In place of calculations or measurements, all entries below give a machine-learned model's estimate of what the named method would yield. Some random noise has been added.

The entry for the W_i defect at the K/Si(111) interface (remark: an idealized interface) records the ML-estimated r2SCAN segregation energy as -0.7 eV.
Question: For a single Cu interstitial at the interface between amorphous ScTaO4 and Si(001) (remark: an idealized interface; a learned potential made the glass), what is the segregation energy (dopant energy at the best interface site minus that inside the semiconductor) in ML-estimated r2SCAN? Answer: -0.61 eV.
Based on ML-estimated r2SCAN, the segregation energy for Ga substituting for Si at the boundary between Si(001) and a film of NbNi3 (relaxed from COD 1522733) (remark: an idealized interface) is estimated at about -0.71 eV.
In the case of In (body-centred tetragonal) on Ge(110) with an interstitial Mn atom at the interface (remark: an idealized interface), the interfacial dopant segregation energy from ML-estimated r2SCAN is -2.0 eV.
Based on ML-estimated r2SCAN, the segregation energy (final minus initial energy as the dopant leaves the semiconductor interior for the best interface site) for an interface between Nb3Ge and Si(111) containing the Ga-on-Si substitution (remark: an idealized interface) is estimated at -1.0 eV.
Here the bulk-to-interface segregation energy for interstitial Zn at the interface that Si(001) forms with amorphous Al0.6Ti0.4O1.7 (remark: an idealized interface; a learned potential made the glass) is given by ML-estimated r2SCAN as -1.0 eV.
In this work, the minimum segregation energy (interface minus semiconductor interior, at the most favourable site) for substitutional N on the Si site at the interface of SiGe(001) with an overlayer of ZrNi2Ga (remark: an idealized interface) at the ML-estimated r2SCAN level is about -2.6 eV.
ML-estimated r2SCAN predicts the segregation energy (best interface site versus semiconductor bulk, negative values favour pile-up) for a substitutional S atom in the interfacial region of Sn/Si(001) (remark: an idealized interface) to be -2.22 eV.
Density functional theory with ML-estimated r2SCAN puts the solute segregation energy (energy with the dopant at its preferred interface site less that with it in the semiconductor) for the Al interstitial at the plane of contact between Pd2Ge and Ge(111) (remark: an idealized interface) at -3.4 eV.
The value we adopt for the ML-estimated r2SCAN interfacial dopant segregation energy of the Sn/Si(110) interface with substitutional C (remark: an idealized interface) is about -0.2 eV.
The value we adopt for the ML-estimated r2SCAN dopant segregation energy (positive if the dopant prefers the semiconductor interior to every interface site) of B on a host lattice site at the interface between amorphous Ta0.7Ga0.3O2.2 and Si(001) (remark: an idealized interface; a learned potential made the glass) is -0.3 eV.
For the interface segregation energy (lowest-energy interface site minus semiconductor bulk site) for a single F interstitial at the Cu/Si(001) interface (remark: an idealized interface), the ML-estimated r2SCAN value is about -1.3 eV.
